These calculated values have been blurred a little, so none is exact.

Evaluating the unrelaxed W_sep for crystalline Ir3Ni on amorphous Al2O3 with 4.5 O/nm² between them (remark: a learned potential made the glass) with approximate DFT-r2SCAN gives about 1.4 J/m^2.
For B substituting for Si in plane 3 (site 3, 4 Si neighbors) at the a-Zr₀.₅₀Si₀.₅₀/Si interface, sample 1, the ΔΦBn expected from approximate r2SCAN (VASP, relaxed) is 0.5 eV.
Within approximate DFT-r2SCAN, the lowest calculated energy vs. the NN pair (charge +2, separation 4.57 Å) for a Mg-on-Zn substitution next to an O-site vacancy in wurtzite ZnO (P6₃mc) comes to -0.02 eV.
The short answer is that the approximate DFT-r2SCAN (0/2-) level relative to the valence band maximum for an Y-on-Zr substitution next to an Y-on-Zr substitution in monoclinic ZrO₂ (P2₁/c) is about 0.50 eV.
For AlGaSb₂ (001) contacted by Yb (remark: this method failed a lab check: a barrier's change between two contacts on one III–V crystal; this method failed a lab check: a barrier's change between two nitrides or other such compounds on Si or Ge), we find the approximate r2SCAN with HSE06 band edges Schottky barrier to the conduction band to be 0.14 eV.
Result for PbHfO3/KTa0.25Nb0.75O3 on PbHfO3(001), approximate dielectric-dependent hybrid with spin–orbit coupling level, valence band discontinuity ΔEv (positive if higher in PbHfO₃): about 0.37 eV.
[approximate r2SCAN+rVV10 with HSE06 band edges] The conduction band discontinuity ΔEc (positive if higher in Y₂Si₂O₇) for C2/m Y2Si2O7(010) on P42/mnm SnO2(110) is 4.3 eV.
For the Eb (neutral pair from neutral constituents, positive means attraction) of F on O's site next to N on O's site in hexagonal La2O3 (P-3m1) (remark: a level of F_O(0) may be missing), approximate DFT-HSE06 yields about 2.9 eV.
Here the (3+/2+) level relative to the valence band maximum for a N-on-O substitution next to an Al-site vacancy in theta-Al₂O₃ (remark: N_O–v_Al(+2) can rearrange into a lower defect; N_O–v_Al can rearrange into a lower defect) is given by approximate PBE0 as 1.8 eV.
